A fitted model's guesses for real and hypothetical materials (not first-principles results).

Re$_2$Pt$_4$EuGe$_4$ (I$\bar{4}$2m, No. 121) | ML-r2SCAN meta-GGA | shear modulus 58 GPa
MnSc$_3$Zr$_2$Y$_3$S$_{14}$ (P3, No. 143) | ML-r2SCAN meta-GGA | shear modulus 33 GPa
GaV$_2$Ta (Cm, No. 8) | ML-r2SCAN meta-GGA | shear modulus 73 GPa
Cu$_3$O$_2$ (Aem2, No. 39) | ML-r²SCAN+rVV10 | shear modulus 14 GPa
Zn$_7$Cd$_{24}$CuS$_{32}$ (Cm, No. 8) | ML-r2SCAN meta-GGA | shear modulus 18 GPa
Co$_3$AlLaCaO$_8$ (P2$_1$/m, No. 11) | ML-r²SCAN+U | shear modulus 80 GPa
P$_{12}$WN$_3$ (R$\bar{3}$, No. 148) | ML-r2SCAN meta-GGA | shear modulus 35 GPa
SnZr$_3$O$_8$ (I$\bar{4}$2m, No. 121) | ML-r2SCAN meta-GGA | shear modulus 44 GPa